Calculated results with some random noise added

formula; space group; case; functional; remark; result
HfZrO4; Pc; La on Hf's site next to W on Hf's site, an ordered alloy; approximate HSE06; "some electrons of La_Hf–W_Hf(-4) may be the host's own; some electrons of W_Hf(-3) may be the host's own"; complex binding energy for (La_Hf–W_Hf)′′′′ from La_Hf′ + W_Hf′′′ (> 0 is attractive) 0.06 eV
β-Ga2O3; C2/m; C on O's site next to a vacancy of O; approximate HSE06; -; complex binding energy for (C_O–V_O)^× from C_O^× + V_O^× (> 0 is attractive) 0.66 eV
cubic diamond (C); -; Be–B defect pair (Be_C–B_C); approximate HSE06; -; complex binding energy for Fermi level in the middle of the gap (> 0 is attractive) -0.68 eV
HfO2; Pca2_1, No. 29; vacancy–N defect pair (V_O–N_O); approximate HSE06; a level of N_O–v_O may be missing; complex binding energy for (N_O–V_O)′′′ from N_O′ + V_O′′ (> 0 is attractive) -0.14 eV